Task: estimate the ML-r²SCAN+rVV10 and r²SCAN result for NbIn31P32 [P-43m].
Answer: max. thickness-mode k² 0.09 %